- NaErO2 (space group R-3m): ML-DFT-r2SCAN effective mass of a hole (m*_h) 2.37 m_e